# Neural-network predictions for known or invented materials

According to ML-r²SCAN+rVV10, Pd5GeP (space group P4/mmm) has a shear elastic modulus of 52 GPa. At the ML-r2SCAN level, CaBeGa2O5 (space group Pbca) shows a shear elastic modulus of 64 GPa. At the ML-r2SCAN level, VCr4As3Se (space group C2/m) shows a shear elastic modulus of 59 GPa. At the ML-r2SCAN level, Ca3Ag2Si3 (space group Cmcm) shows a shear elastic modulus of 36.9 GPa. At the ML-PBEsol level, La2ScPdGa (space group Cmmm) shows a shear elastic modulus of 21.3 GPa. At the ML-r2SCAN level, ordered Cs0.6Li0.4Cl (space group Pnma) shows a shear elastic modulus of 7.3 GPa. According to ML-r²SCAN+rVV10, ordered NaMg0.5Zn0.5SnPSe (space group P-1) has a shear elastic modulus of 19.3 GPa. According to ML-r2SCAN, ZrSnPd11Pb3 (space group P4/nbm) has a shear elastic modulus of 39.6 GPa.